Estimated by a model fitted to DFT

* zinc-blende GaP (F-43m), Cu on the Ga sublattice next to one In atom in place of a host Ga atom: ML-HSE06 (remark: shallow levels aren't counted) -1/-2 level relative to the VBM 0.8 eV
* wurtzite AlN, Na_Al-K_i pair: ML-predicted HSE06 binding energy (positive if they attract) (Na_Al(0) + K_i(+1) → Na_Al–K_i(+1)) 0.77 eV
* Si (Fd-3m), interstitially diffusing Ta in the +2 charge state, diamond-cubic: estimated r2SCAN migration barrier 2.37 eV
* zinc-blende ZnSe, C_Se-Mn_i pair: surrogate HSE06 (remark: shallow levels aren't counted) position of the +1/0 level above the VBM 1.15 eV
* monoclinic HfO2, complex of a La atom occupying a Hf site and a Mo atom occupying a Hf site: ML-predicted HSE06 pair binding energy for a Fermi level at mid-gap 0.4 eV
* β-Si3N4, complex of Be replacing a Si atom and O on the N site: ML-predicted HSE06 pair binding energy (Be_Si(-2) + O_N(+1) → Be_Si–O_N(-1)) 2.6 eV
* ZrO2 (P21/c), arsenic hopping via vacancies, monoclinic, on O's site, paired with a vacancy of O, charge +1: ML-predicted r2SCAN hopping barrier for long-range diffusion 2.61 eV
* 4H-SiC, silver atom occupying a carbon site next to zinc replacing a silicon atom: surrogate HSE06 binding energy (positive if they attract) (Fermi level at the valence band's top) 2.53 eV
* h-BN (P63/mmc), nearest-neighbour pair of the C_N substitutional defect and Na substituting for B: ML-predicted HSE06 (remark: shallow levels aren't counted) +1/0 level relative to the VBM 1.36 eV
* molybdenite (MoS2) (P63/mmc), Be_Mo-Re_Mo complex: ML-HSE06 binding energy (attraction positive) for Be_Mo(-2) + Re_Mo(+1) → Be_Mo–Re_Mo(-1) 0.88 eV
* Al2O3 (R-3c), Sc migration by the interstitial mechanism, corundum, charge +1: surrogate r2SCAN diffusion barrier 2.6 eV
* hexagonal GaN, single Cu interstitial paired with an interstitial Ga atom at nearest-neighbour distance: surrogate HSE06 neutral complex dissociation energy 1.75 eV
* zinc-blende GaAs, nearest-neighbour configuration of the P_Ga substitutional defect and the C_As substitutional defect: ML-HSE06 binding energy (positive if they attract) (between neutral defects) 1.36 eV
* β-Ga2O3, As-on-O substitution paired with Ga at an interstitial site at nearest-neighbour distance: ML-HSE06 binding energy (positive if they attract) (As_O(-1) + Ga_i(+1) → As_O–Ga_i(0)) 1.16 eV
* α-quartz SiO2 (P3221), Ga occupying one Si site as a nearest neighbour of one Fe atom in place of a host Si atom: surrogate HSE06 neutral-state association energy 1.02 eV
* bixbyite In2O3, Sb_In-Fe_i pair: ML-predicted HSE06 binding energy of the +4 complex -1.34 eV
* zinc-blende CdTe, single Zr atom replacing Cd as a nearest neighbour of the C interstitial: ML-predicted HSE06 pair binding energy (Zr_Cd(0) + C_i(0) → Zr_Cd–C_i(0)) 0.66 eV
* orthorhombic YF3, interstitial Se atom with charge -2: ML-estimated r2SCAN energy barrier for diffusion (excluding formation) 1.06 eV
* rock-salt MgO, one F atom in place of a host O atom next to O substituting for Mg: estimated HSE06 binding energy (positive if they attract) (F_O(+1) + O_Mg(-1) → F_O–O_Mg(0)) 1.55 eV
* wurtzite BeO (P63mc), Si_O substitution paired with an extra, interstitial Na atom: ML-HSE06 (remark: shallow levels aren't counted) -1/-3 level relative to the VBM 9.39 eV
* Hf0.5Zr0.5O2 in hafnia's polar orthorhombic form, with Hf and Zr in alternate (001) planes, Al substituting for Zr next to Cu at a Zr site: ML-predicted HSE06 E_B (neutral) 1.28 eV
* anatase TiO2, nearest-neighbor pair of silicon substituting for oxygen and boron substituting for titanium: ML-predicted HSE06 binding energy (positive if they attract) (between neutral defects) 3.96 eV
* HfSiO4 (I41/amd), substitutional Lu on the Si sublattice next to S replacing an O atom: ML-HSE06 defect-pair binding energy for Lu_Si(-1) + S_O(+2) → Lu_Si–S_O(+1) 2.21 eV
* C (Fd-3m), nearest-neighbour configuration of a single N atom replacing C and substitutional Ga on the C site: surrogate HSE06 (remark: shallow levels aren't counted) ε(0/-1) above the valence band maximum 4.8 eV